Machine-learning estimates, not calculations

Within ML-estimated r²SCAN+rVV10, PdF4(010) on Cs2GeF6(111) is found to have a work per unit area to separate the interface into two free surfaces of 0.31 J/m².